ML-r²SCAN predicts that Ge/Mo site exchange in GeMoO5 (space group Ima2) (charge: 0) has an energy required to interchange two atoms on nearby lattice sites of 1.59 eV.
ML-r²SCAN predicts that Cr/Sb site exchange in ordered CrSb1.2As0.8 (space group I4122) (charge: 0) has an energy required to interchange two atoms on nearby lattice sites of 2.55 eV.
ML-r²SCAN predicts that Ge/Ca site exchange in Ca3GeS2 (space group Cmcm) (charge: 0) has an energy required to interchange two atoms on nearby lattice sites of 4.93 eV.
ML-r²SCAN gives Mn/V site exchange in MnV2Si (space group Ama2) (charge: 0) an energy required to interchange two atoms on nearby lattice sites of 0.61 eV.
ML-r²SCAN predicts that Pd/Mg site exchange in PdMg2 (space group I4/mmm) (charge: 0) has an energy required to interchange two atoms on nearby lattice sites of 1.71 eV.
ML-r²SCAN predicts that Sn/Hf site exchange in SnHf4S8 (space group R-3m) (charge: 0) has an energy required to interchange two atoms on nearby lattice sites of 0.68 eV.
ML-r²SCAN gives Pt/Sb site exchange in PtCaSb (space group Pnma) (charge: 0) an energy required to interchange two atoms on nearby lattice sites of 2.16 eV.
ML-r²SCAN gives Ru/Lu site exchange in RuLu2 (space group I4/mmm) (charge: 0) an energy required to interchange two atoms on nearby lattice sites of 5.12 eV.
ML-r²SCAN gives Mg/Mo site exchange in MgMoO4 (magnesium molybdate) (space group P-1) (charge: 0) an energy required to interchange two atoms on nearby lattice sites of 4.97 eV.
ML-r²SCAN gives Cu/Ga site exchange in Mn4Ga3CuLa2 (space group P-4m2) (charge: 0) an energy required to interchange two atoms on nearby lattice sites of 0.00 eV.
ML-r²SCAN gives Ge/Ir site exchange in IrLaGe2 (space group Immm) (charge: 0) an energy required to interchange two atoms on nearby lattice sites of 1.78 eV.
ML-r2SCAN+U gives Ni/Sr site exchange in Ni2Sr2O5 (space group Pbam) (charge: 0) an energy required to interchange two atoms on nearby lattice sites of 3.87 eV.
ML-r²SCAN gives Y/Ni site exchange in Ni6YSi4 (space group Pmn21) (charge: 0) an energy required to interchange two atoms on nearby lattice sites of 3.26 eV.
ML-r²SCAN predicts that P and Ga on each other's sites in GaP (space group P63/mmc) (charge: 0) has an energy required to interchange two atoms on nearby lattice sites of 1.85 eV.
ML-r²SCAN predicts that Be/Mo site exchange in Be4Mo (space group I4/mmm) (charge: 0) has an energy required to interchange two atoms on nearby lattice sites of 2.58 eV.
ML-r2SCAN+rVV10 predicts that Cl/N site exchange in NbAsNCl7 (space group P21/c) (charge: 0) has an energy required to interchange two atoms on nearby lattice sites of 2.90 eV.